Surrogate-model predictions

Q: What does estimated r2SCAN+rVV10 give for HoRh(110) (Pm-3m) grown on KZnF3(110) (Pm-3m) (remark: this method failed a lab check: work of separation)?
A: The work of separation is 1.7 J/m2.